Q: What does ML-r²SCAN+rVV10 with HSE06 band edges give for Sb on Te's site in Cu2CdGeTe2Se2 [C2] (in the growth that favours it most) (remark: further charges may be stable)?
A: The defect formation energy at mid-gap is 0.91 eV.